Calculated results with some random noise added

Compound, Space group, Case, Theory, Remark, Result
hexagonal GeO2, -, (P_Ge + V_Ge) complex, approximate HSE06 hybrid DFT, P_Ge–v_Ge(-3) may not be converged; P_Ge–v_Ge can rearrange into a lower defect, transition level above valence band (-1/-3) 4.35 eV
ZnTe, F-43m, (Cl_Te + V_Te) complex, approximate HSE06 hybrid DFT, the host may rearrange around Cl_Te–v_Te(+1), transition level above valence band (+3/+1) 1.17 eV
monoclinic ZrO2, P21/c, (Ga_Zr + La_Zr) complex, approximate HSE06 hybrid DFT, the host may rearrange around Ga_Zr–La_Zr(+1); a lower state of Ga_Zr–La_Zr(+1) may be missing; the host may rearrange around Ga_Zr–La_Zr(0), transition level above valence band (+1/0) -0.08 eV
α-quartz SiO2, P3221, C on O's site next to Zr on Si's site, approximate HSE06 hybrid DFT, C_O–Zr_Si(-1) has rearranged away from the named sites, transition level above valence band (0/-1) 3.9 eV
zincblende GaSb, F-43m, (Te_Sb + V_Sb) complex, approximate HSE06 hybrid DFT, the host may rearrange around Te_Sb–v_Sb(+2); Te_Sb–v_Sb(0) can rearrange into a lower defect; the host may rearrange around Te_Sb–v_Sb(0); Te_Sb–v_Sb can rearrange into a lower defect, transition level above valence band (+2/0) -0.2 eV
anatase (TiO2), -, (Mg_Ti + H_i) complex, approximate HSE06 hybrid DFT, the host may rearrange around Mg_Ti–H_i(+1), transition level above valence band (+1/-1) 0.8 eV
2H-AlN, -, (Be_Al + Ge_Al) complex, approximate HSE06 hybrid DFT, -, transition level above valence band (0/-2) 5.37 eV
C-type Sc2O3, -, (Mg_Sc + V_O) complex, approximate HSE06 hybrid DFT, -, transition level above valence band (0/-1) 4.7 eV
baddeleyite-type HfO2, -, (Sc_Hf + Sc_Hf) complex, approximate HSE06 hybrid DFT, the host may rearrange around Sc_Hf–Sc_Hf(+2); the host may rearrange around Sc_Hf–Sc_Hf(+1), transition level above valence band (+2/+1) -0.15 eV
zincblende GaAs, F-43m, (S_As + Si_Ga) complex, approximate HSE06 hybrid DFT, -, transition level above valence band (+1/0) 0.72 eV
rhombohedral LaAlO3, R-3c, vacancy of La next to interstitial H, approximate HSE06 hybrid DFT, the host may rearrange around v_La–H_i(0), transition level above valence band (0/-2) 0.82 eV
wurtzite GaN, -, (In_Ga + N_i) complex, approximate HSE06 hybrid DFT, -, transition level above valence band (+2/+1) 0.34 eV
h-BN, P63/mmc, (Mg_B + N_B) complex, approximate HSE06 hybrid DFT, Mg_B–N_B(-2) has rearranged away from the named sites; some electrons of Mg_B–N_B(-2) may be the host's own; the host may rearrange around Mg_B–N_B(-2), transition level above valence band (-1/-2) 4.93 eV
HfZrO4, Pc, "F on O's site next to La on Hf's site, an ordered alloy", approximate HSE06 hybrid DFT, -, transition level above valence band (0/-1) 5.04 eV
α-Al2O3, -, (Cl_O + La_Al) complex, approximate HSE06 hybrid DFT, -, transition level above valence band (+2/+1) 0.67 eV
bixbyite In2O3, Ia-3, F on O's site next to N on O's site, approximate HSE06 hybrid DFT, F_O–N_O(+5) may not be converged, transition level above valence band (+5/+4) 0.74 eV
diamond cubic Si, -, (Au_Si + Fe_i) complex, approximate HSE06 hybrid DFT, at or just beyond a band edge in HSE06, transition level above valence band (+2/+1) -0.52 eV
periclase (MgO), -, (Al_Mg + Li_Mg) complex, approximate HSE06 hybrid DFT, -, transition level above valence band (+1/0) 0.67 eV
cubic ZnS, -, (Ag_Zn + V_Zn) complex, approximate HSE06 hybrid DFT, Ag_Zn–v_Zn can rearrange into a lower defect, transition level above valence band (-2/-3) 1.84 eV
sinoite (Si2N2O), -, (Al_Si + B_Si) complex, approximate HSE06 hybrid DFT, -, transition level above valence band (+1/0) -0.23 eV
beta-Ga2O3, C2/m, Ca on Ga's site next to Mg on Ga's site, approximate HSE06 hybrid DFT, -, transition level above valence band (-1/-2) 1.08 eV
zincblende SiGe, F-43m, "(P_Si + Sb_Si) complex, chemically ordered alloy", approximate HSE06 hybrid DFT, -, transition level above valence band (+2/+1) 1.16 eV
wurtzite ZnO, P63mc, V_Zn defect, approximate HSE06 hybrid DFT, -, transition level above valence band (+1/0) 0.28 eV
cubic diamond (C), -, (S_C + S_C) complex, approximate HSE06 hybrid DFT, S_C–S_C(+3) may not be converged, transition level above valence band (+3/+2) -0.18 eV
beta-Si3N4, -, (C_N + Ge_Si) complex, approximate HSE06 hybrid DFT, -, transition level above valence band (+1/0) 1.03 eV
HfSiO4, I41/amd, Al on Si's site next to a vacancy of O, approximate HSE06 hybrid DFT, -, transition level above valence band (+1/0) 4.1 eV
zincblende GaP, F-43m, (S_P + V_Ga) complex, approximate HSE06 hybrid DFT, -, transition level above valence band (0/-1) 0.14 eV
hexagonal La2O3, P-3m1, (Ge_La + H_i) complex, approximate HSE06 hybrid DFT, the host may rearrange around Ge_La–H_i(0); the host may rearrange around Ge_La–H_i(-2), transition level above valence band (0/-2) 3.87 eV
Cu2O, Pn-3m, (Cl_O + Zn_Cu) complex, approximate HSE06 hybrid DFT, -, transition level above valence band (+1/0) 0.47 eV
2H-MoS2, P63/mmc, (P_S + V_S) complex, approximate HSE06 hybrid DFT, -, transition level above valence band (0/-1) -0.26 eV
3C-SiC, F-43m, V_C defect, approximate HSE06 hybrid DFT, -, transition level above valence band (+1/0) 1.95 eV